According to ML-hybrid DFT (HSE06), the (001) surface plane of CsCr5Se8 [C2/m, #12] (from the bulk band edges) has an ionization potential (IP) of 4.0 eV. According to ML-r2SCAN+U, the (10-14) surface of Mg3Mn2PtO9 [R-3m] (from the bulk band edges) has an ionization potential (IP) of 6.7 eV. According to ML-hybrid DFT (HSE06), the (111) surface of Cs2HgPdF6 [I4/mmm] (from the bulk band edges) has an ionization potential (IP) of 6.3 eV. According to ML-r2SCAN+rVV10, the (010) surface plane of BaCaHgSb2 [Cmc2_1, #36] (from the bulk band edges) has an ionization potential (IP) of 2.9 eV. According to ML-DFT (r2SCAN), the (100) surface plane of CsTiNbO5 [C2/c, #15] (from the bulk band edges) has an ionization potential (IP) of 5.7 eV. According to ML-hybrid DFT (HSE06), the (031) surface plane of Cs4Cu2BiP [Amm2, #38] (from the bulk band edges) has an ionization potential (IP) of 2.2 eV. According to ML-hybrid DFT (HSE06), the (001) surface plane of TbMnO3 [I4/m, #87] (from the bulk band edges) (remark: 4f levels left out) has an ionization potential (IP) of 5.8 eV. According to ML-hybrid DFT (HSE06), the (001) surface plane of NaGa3S5 [C2/m, #12] (from the bulk band edges) has an ionization potential (IP) of 5.8 eV. According to ML-hybrid DFT (HSE06), the (101) surface of CaSrSi [Pnma] (from the bulk band edges) has an ionization potential (IP) of 3.0 eV. At the ML-hybrid DFT (HSE06) level, the (11-1) surface of C11H19NO4 [P1] (from the bulk band edges) shows an ionization potential (IP) of 6.6 eV. At the ML-DFT (r2SCAN) level, the (10-10) surface plane of Al2(SeO3)3 [P6_3/m, #176] (from the bulk band edges) shows an ionization potential (IP) of 8.2 eV. At the ML-hybrid DFT (HSE06) level, the (100) surface plane of InGaO3 [Pcca, #54] (from the bulk band edges) shows an ionization potential (IP) of 7.8 eV. At the ML-DFT (r2SCAN) level, the (110) surface of Ca4Nb2Te6O3 [P21/c] (from the bulk band edges) shows an ionization potential (IP) of 5.0 eV. According to ML-r2SCAN+U, the (11-1) surface of MnO2 [C2/m] (from the bulk band edges) has an ionization potential (IP) of 7.7 eV. At the ML-hybrid DFT (HSE06) level, the (100) surface of DyVO4 [I41/amd] (from the bulk band edges) (remark: 4f levels left out) shows an ionization potential (IP) of 8.8 eV. At the ML-hybrid DFT (HSE06) level, the (110) surface plane of Mg3SnTe4 [P2/c, #13] (from the bulk band edges) shows an ionization potential (IP) of 4.5 eV. At the ML-DFT (r2SCAN) level, the (010) surface of YbNbO4 [P2/c] (from the bulk band edges) shows an ionization potential (IP) of 7.5 eV. According to ML-r2SCAN+rVV10, the (310) surface plane of Ag2CdSiTe4 [I-4, #82] (from the bulk band edges) has an ionization potential (IP) of 5.4 eV. According to ML-DFT (r2SCAN), the (02-1) surface of Ba6Si2OS [P1] (from the bulk band edges) has an ionization potential (IP) of 2.1 eV. At the ML-r2SCAN+rVV10 level, the (10-1) surface plane of Tl2ThSe3 [P2_1/m, #11] (from the bulk band edges) shows an ionization potential (IP) of 4.7 eV. At the ML-DFT (r2SCAN) level, the (001) surface plane of Cu5O2(NO4)2 [P-1, #2] (from the bulk band edges) shows an ionization potential (IP) of 6.5 eV. According to ML-r2SCAN+rVV10, the (010) surface plane of In2Te3 [C2/m, #12] (from the bulk band edges) has an ionization potential (IP) of 5.2 eV. According to ML-r2SCAN+rVV10, the (001) surface plane of ordered Sn0.5Ge0.5Te [Pnma, #62] (from the bulk band edges) has an ionization potential (IP) of 4.5 eV. At the ML-hybrid DFT (HSE06) level, the (010) surface plane of SbZnO2 [Pna2_1, #33] (from the bulk band edges) shows an ionization potential (IP) of 5.5 eV.